These calculated values have been blurred a little, so none is exact.

Note that the approximate r²SCAN (+4/+2) level relative to the valence band maximum for F at the N position paired with F at the N position in GaN (gallium nitride) is 0.95 eV.
Our approximate PBE0 estimate of the (+2/0) level relative to the valence band maximum for Sn at the Ga position paired with Hf at the Ga position in beta-Ga2O3 (remark: at or just beyond a band edge in HSE06) is about 4.99 eV.
Our approximate PBE0 estimate of the (-1/-2) level relative to the valence band maximum for the Si vacancy paired with Zr at the Si position in low quartz (SiO2) (remark: Zr_Si–v_Si(-2) can rearrange into a lower defect; Zr_Si–v_Si(-2) may not be converged; Zr_Si–v_Si can rearrange into a lower defect) is about 6.06 eV.
Checked the approximate PBE0 (+1/0) level relative to the valence band maximum for Zn on the Ga site paired with Hf at the In position in InGaZnO4 (indium gallium zinc oxide) (P2/m, #10, an ordered alloy) and got 1.74 eV.
The entry for Ga at the Hf position in ordered Hf0.5Zr0.5O2 (Pc, #7, an ordered alloy) (remark: the host may rearrange around Ga_Hf(+1)) records the approximate HSE06 (+1/0) level relative to the valence band maximum as 0.5 eV.
Approximate PBE0 puts the (-1/-2) level relative to the valence band maximum for Sr at the Zr position paired with Nb at the Zr position in baddeleyite (ZrO2) at about 4.98 eV.
For the (+2/+1) level relative to the valence band maximum of Ga on Al's site next to interstitial N in wurtzite AlN (P63mc), approximate r²SCAN yields -0.10 eV.
According to approximate HSE06, the (+2/0) level relative to the valence band maximum for Zr at the Y position paired with Si at the Y position in cubic Y2O3 equals about 4.0 eV.
The approximate r²SCAN result for the (0/-1) level relative to the valence band maximum of Ta at the Mo position paired with Cl at the S position in 2H-MoS2 is 1.2 eV.
Note on the Hf vacancy paired with Nb at the Hf position in monoclinic HfO2 (P21/c, #14) (remark: Nb_Hf–v_Hf(-4) may not be converged; Nb_Hf–v_Hf can rearrange into a lower defect): (-3/-4) level relative to the valence band maximum with approximate PBE0 is about 5.4 eV.
The approximate HSE06 number for the (+2/+1) level relative to the valence band maximum of F at the O position paired with B at the Mg position in MgO (magnesium oxide) (remark: B_Mg–F_O can rearrange into a lower defect) is about 5.27 eV.
The value we adopt for the approximate PBE0 (0/-1) level relative to the valence band maximum of Hf at the Y position paired with Ca at the Y position in bixbyite Y2O3 is 5.1 eV.
Based on approximate HSE06, the (+1/0) level relative to the valence band maximum for the O vacancy paired with La at the Zr position in monoclinic ZrO2 is estimated at about 4.11 eV.
Within the approximate HSE06 approximation, the (-1/-2) level relative to the valence band maximum for Zn at the Ga position paired with Mg at the Ga position in GaAs (gallium arsenide) (remark: Mg_Ga–Zn_Ga(-1) may not be converged) takes the value about 0.41 eV.
Approximate r²SCAN | Be on In's site next to a vacancy of P in zinc-blende InP (F-43m) | (+2/0) level relative to the valence band maximum | 0.33 eV
